Estimates for ideal, clean interfaces

Compound  Theory  Remark  Result
MoN(11-20)/ScAl3N4(010) [wurtzite (11-20)] junction  surrogate r²SCAN+rVV10  this method failed a lab check: work of separation  ideal work of separation (W_sep) 2.84 J/m^2
Lu(0001)/Cu3Au(111) junction  surrogate r²SCAN+rVV10  -  ideal work of separation (W_sep) 3.48 J/m^2
Nb3Au(100)/Al(111) junction  surrogate r²SCAN+rVV10  -  ideal work of separation (W_sep) 3.41 J/m^2
Ga2AsP(100) [zincblende (110)]/SnO2(100) junction  surrogate r²SCAN+rVV10  -  ideal work of separation (W_sep) 1.09 J/m^2
Fd-3m ZnFe2O4(100) on Fm-3m SnF3(100)  surrogate r²SCAN+rVV10  -  ideal work of separation (W_sep) 1.54 J/m^2
Ti2GaN(0001)/GaAsO4(01-12) junction  surrogate r²SCAN+rVV10  this method failed a lab check: work of separation  ideal work of separation (W_sep) 5.14 J/m^2
Im-3m Fe(110) on Fm-3m SrF2(111)  surrogate r²SCAN+rVV10  this method failed a lab check: work of separation  ideal work of separation (W_sep) 0.54 J/m^2
YIr2(110)/DyH2(110) junction  surrogate r²SCAN+rVV10  -  ideal work of separation (W_sep) 3.05 J/m^2
RuO2(100)/NdRhO3(100) junction  surrogate r²SCAN+rVV10  this method failed a lab check: work of separation  ideal work of separation (W_sep) 2.58 J/m^2
TaN(10-11) [P-62m]/Ag(111) junction  surrogate r²SCAN+rVV10  -  ideal work of separation (W_sep) 1.89 J/m^2
TmMg(100)/FeS2(100) junction  surrogate r²SCAN+rVV10  this method failed a lab check: work of separation  ideal work of separation (W_sep) 4.06 J/m^2
Fm-3m ThGe(100) on C2/m TiO(201)  surrogate r²SCAN+rVV10  -  ideal work of separation (W_sep) 2.11 J/m^2
Ti2AlN(0001)/Ta2Si(101) junction  surrogate r²SCAN+rVV10  -  ideal work of separation (W_sep) 4.19 J/m^2
V2AlC(0001)/PrOCl(001) junction  surrogate r²SCAN+rVV10  this method failed a lab check: work of separation  ideal work of separation (W_sep) 0.95 J/m^2
ScAuSn(110)/MgCl2(0001) junction  surrogate r²SCAN+rVV10  -  ideal work of separation (W_sep) 0.26 J/m^2
GeSe(100)/RbHoO2(10-14) junction  surrogate r²SCAN+rVV10  -  ideal work of separation (W_sep) 0.51 J/m^2
P21/m Nb2Se3(10-1) on Pm-3m CoGa(110)  surrogate r²SCAN+rVV10  -  ideal work of separation (W_sep) 1.03 J/m^2
R-3m B6As(01-12) on Pmc21 AlGaN2(110) [wurtzite (10-10)]  surrogate r²SCAN+rVV10  -  ideal work of separation (W_sep) 2.92 J/m^2
CoSn(0001)/V3S(101) junction  surrogate r²SCAN+rVV10  -  ideal work of separation (W_sep) 4.05 J/m^2
VN(100)/PtTe(0001) junction  surrogate r²SCAN+rVV10  -  ideal work of separation (W_sep) 0.89 J/m^2
P63/mmc TaS2(0001) on P63/mcm Y5Ge3(0001)  surrogate r²SCAN+rVV10  -  ideal work of separation (W_sep) 2.43 J/m^2
Sr(001) on V2C(111) (ζ-Fe2N structure)  surrogate r²SCAN+rVV10  this method has passed no lab check, and failed one on pairs that react  separation work 1.83 J/m^2
interface between Re(0001) and SnO(001)  surrogate r²SCAN+rVV10  this method failed a lab check: a work of adhesion's change between two substrates  separation work 1.62 J/m^2
cubic ZrO2(110)/ScPdSb(110) junction  surrogate r²SCAN+rVV10  -  ideal work of separation (W_sep) 1.72 J/m^2
BaBiO3(010)/AlSb(110) junction  surrogate r²SCAN+rVV10  -  ideal work of separation (W_sep) 1.92 J/m^2
Nd2O2S(0001)/K2PtS2(011) junction  surrogate r²SCAN+rVV10  -  ideal work of separation (W_sep) 0.52 J/m^2
BaSnO3(100)/Cu2CdGeSe4(001) junction  surrogate r²SCAN+rVV10  -  ideal work of separation (W_sep) 0.74 J/m^2
AlN(11-20)/BeTe(110) junction  surrogate r²SCAN+rVV10  -  ideal work of separation (W_sep) 0.75 J/m^2
Pm-3m LaZn(110) on I4/mcm Ir3Si(110)  surrogate r²SCAN+rVV10  -  ideal work of separation (W_sep) 4.21 J/m^2
Au(111)/La4Ti3O12(0001) junction  surrogate r²SCAN+rVV10  this method failed a lab check: work of separation  ideal work of separation (W_sep) 0.73 J/m^2
Au(100)/Ni3P(110) junction  surrogate r²SCAN+rVV10  -  ideal work of separation (W_sep) 2.58 J/m^2
interface between Hf(0001) and NiSi(011)  surrogate r²SCAN+rVV10  this method has passed no lab check, and failed one on pairs that react  separation work 4.25 J/m^2